Rough figures, taken from calculations and perturbed at random.

The migration barrier for 3D diffusion obtained with approximate HSE06 for cobalt diffusing interstitially in zinc-blende boron nitride (q = +1, unpaired electrons: 2) is about 1.3 eV.
Property: CBO (AlSb relative to PbTiO$_3$); system: a F$\bar{4}$3m AlSb(110)/P4mm PbTiO$_3$(210) stack; approximate r2SCAN+rVV10 with HSE06 band edges value: 1.02 eV.
Modelling the In$_{0.1875}$Al$_{0.8125}$As$_{0.5}$P$_{0.5}$/Ga$_{0.8125}$Al$_{0.1875}$As interface, pseudomorphic on GaAs(001) with approximate HSE06 + SOC, one finds that the CBO (Al$_{0.1875}$Ga$_{0.8125}$As relative to In$_{0.1875}$Al$_{0.8125}$As$_{0.5}$P$_{0.5}$) is 0.04 eV.
When fluorine substituting for oxygen next to a tin monovacancy in alpha-tin(II) oxide (P4/nmm, tetragonal) is treated with approximate r²SCAN, the lowest energy found relative to the nearest-neighbour configuration for defects 4.41 Å apart in charge state -1 is about 0.25 eV.
Turning to the C-substituted (20$\bar{2}$1) grain boundary of Ru (large-volume site), the approximate r2SCAN (VASP, on a learned potential's structure, cutoff ev: 450, mesh ang: 32, semicore: True) segregation energy per point defect amounts to about 1.5 eV.
Question: For aluminum substituting for hafnium next to strontium substituting for hafnium in HfO$_2$ (hafnium(IV) oxide) (Pca2$_1$, orthorhombic) (remark: the host may rearrange around Al_Hf–Sr_Hf(+3)), what is the metastable charge-state transition level (+2/+3) under the CBM in approximate HSE06? Answer: 5.6 eV.
With exchange and correlation described by approximate r2SCAN+rVV10 with HSE06 band edges, the CBO (MoSSe relative to PtSeS) for a vertical MoSSe/PtSeS heterostructure of monolayers is about 0.66 eV.
Here the migration barrier for 3D diffusion for carbon diffusing interstitially in corundum aluminum(III) oxide (q = +4) (remark: r2SCAN's barrier changed by +0.65 eV from the smaller supercell to the larger, so it may not be converged in the cell's size) is given by approximate r²SCAN as about 3.87 eV.
For H as an interstitial at the interface of Ge on Si(001) (1.69×10¹⁴ per cm²), approximate r²SCAN gives the E(impurity at interface) − E(impurity in bulk Ge) as -0.2 eV.
Estimated partition energy in Al$_{0.25}$Ga$_{0.75}$N relative to GaN for interfacial Be occupying Al or Ga lattice sites in the Al$_{0.25}$Ga$_{0.75}$N/GaN(0001) heterostructure (at a coverage of 2.85 × 10¹⁴ atoms cm⁻²) (approximate HSE06): about -0.01 eV.
When Ge on (001)-oriented Si$_{0.25}$Ge$_{0.75}$ with B occupying Ge or Si lattice sites at the interface (at a coverage of 0.79 × 10¹⁴ atoms cm⁻²) (remark: the alloy is an ordered stand-in) is treated with approximate r²SCAN, the segregation energy from bulk Si$_{0.25}$Ge$_{0.75}$ is -0.15 eV.
The entry for the Cu Σ5(210) GB (structure 2) co-doped with C (interstitial site 2) and O (loose substitutional site) records the approximate r2SCAN (VASP, on a learned potential's structure, cutoff ev: 450, mesh ang: 32) segregation energy per point defect as about -0.8 eV.
Density functional theory with approximate r²SCAN puts the segregation energy per point defect for a Σ = 3 (111) boundary in molybdenum with S_Mo at the site of small free volume at about -2.89 eV.
